Surrogate-model predictions

rocksalt MgO [Fm-3m], diffusion of the P_O-V_O complex, 1+ charge state by ML-HSE06 hybrid DFT → migration barrier 2.78 eV
zincblende BN [F-43m], interstitial Bi diffusion, 1- charge state by ML-r2SCAN meta-GGA → migration barrier 2.25 eV
β-Si3N4 [P63/m], complex formed by an As dopant on a N site and a Ca dopant on a Si site by ML-estimated HSE06 hybrid DFT → binding energy (energy released on pairing) for (As_N-Ca_Si)^{+} from As_N^{+} + Ca_Si^{0} 3.12 eV
diamond-cubic Ge [Fd-3m], complex formed by a substitutional S atom and an interstitial N atom by ML-estimated HSE06 hybrid DFT (remark: shallow levels aren't counted) → (+/0) defect level above the top of the valence band 0.54 eV
alpha-quartz SiO2 [P3221], complex formed by an O vacancy and an interstitial K atom by estimated HSE06 hybrid DFT → binding energy (energy released on pairing) for p-type limit, EF = Ev -1.18 eV
zincblende SiGe, complex formed by a B dopant on a Si site and a N dopant on a Si site, an ordered alloy by surrogate HSE06 hybrid DFT → binding energy (energy released on pairing) for neutral pair from neutral constituents 0.7 eV
rutile TiO2 [P42/mnm], diffusion of the Zn_Ti-V_Ti complex, 6- charge state by estimated r2SCAN meta-GGA → migration barrier 1.58 eV
2H-WSe2 [P63/mmc], complex formed by a Ti dopant on a W site and a Zn dopant on a W site by ML-HSE06 hybrid DFT → binding energy (energy released on pairing) for p-type limit, EF = Ev 0.49 eV
β-Ga2O3 [C2/m], Se on O's site next to Te on O's site by estimated HSE06 hybrid DFT → binding energy (energy released on pairing) for (Se_O-Te_O)^{4+} from Se_O^{2+} + Te_O^{2+} -0.09 eV
ceria (CeO2) [Fm-3m], Cl on O's site next to F on O's site by ML-estimated HSE06 hybrid DFT → binding energy (energy released on pairing) for (Cl_O-F_O)^{2+} from Cl_O^{+} + F_O^{+} 0.13 eV
wurtzite AlN [P63mc], Cd on Al's site next to Sc on Al's site by estimated HSE06 hybrid DFT → binding energy (energy released on pairing) for neutral pair from neutral constituents 0.07 eV
sinoite (Si2N2O), complex formed by a F dopant on a N site and a S dopant on a N site by estimated HSE06 hybrid DFT → binding energy (energy released on pairing) for (F_N-S_N)^{3-} from F_N^{2-} + S_N^{-} -0.17 eV
InGaZnO4 (indium gallium zinc oxide) [P2/m], complex formed by a Fe dopant on an In site and a W dopant on a Zn site, an ordered alloy by ML-predicted HSE06 hybrid DFT → binding energy (energy released on pairing) for (Fe_In-W_Zn)^{2+} from Fe_In^{0} + W_Zn^{2+} 0.48 eV
bixbyite Sc2O3 [Ia-3], interstitial As diffusion, 5+ charge state by estimated HSE06 hybrid DFT → migration barrier 2.29 eV
zincblende GaAs, complex formed by a C dopant on an As site and an interstitial H atom by ML-predicted HSE06 hybrid DFT → binding energy (energy released on pairing) for (C_As-H_i)^{0} from C_As^{-} + H_i^{+} 1.36 eV
θ-Al2O3, complex formed by an Y dopant on an Al site and an Al interstitial by surrogate HSE06 hybrid DFT (remark: shallow levels aren't counted) → (2+/+) defect level below the bottom of the conduction band 2.04 eV
Y3Al5O12 [Ia-3d], Bi migration by the interstitial mechanism, garnet, charge +5 by ML-r2SCAN meta-GGA → migration barrier 1.96 eV
hexagonal La2O3 [P-3m1], Ga on La's site next to interstitial Cl by estimated HSE06 hybrid DFT (remark: shallow levels aren't counted) → (0/-) defect level above the top of the valence band 2.63 eV
zincblende InP [F-43m], interstitial Te diffusion, 1+ charge state by ML-predicted r2SCAN meta-GGA → migration barrier 1.01 eV
GaP [F-43m], As migration by the vacancy mechanism, zinc-blende, on P's site, paired with a vacancy of P, charge +1 by ML-predicted HSE06 hybrid DFT → migration barrier 2.89 eV
beta-SiC, complex formed by a Mo dopant on a C site and an interstitial K atom by estimated HSE06 hybrid DFT (remark: shallow levels aren't counted) → (2+/+) defect level above the top of the valence band 1.39 eV
quartz-type GeO2, complex formed by a Mo dopant on a Ge site and an interstitial Na atom by ML-estimated HSE06 hybrid DFT (remark: shallow levels aren't counted) → (3+/2+) defect level below the bottom of the conduction band 3.49 eV
monoclinic HfO2 [P21/c], complex formed by an interstitial C atom and an interstitial H atom by ML-HSE06 hybrid DFT → binding energy (energy released on pairing) for neutral pair from neutral constituents 3.05 eV
B4 ZnO, complex formed by an O vacancy and an interstitial Li atom by ML-HSE06 hybrid DFT → binding energy (energy released on pairing) for (V_O-Li_i)^{3+} from V_O^{2+} + Li_i^{+} -0.88 eV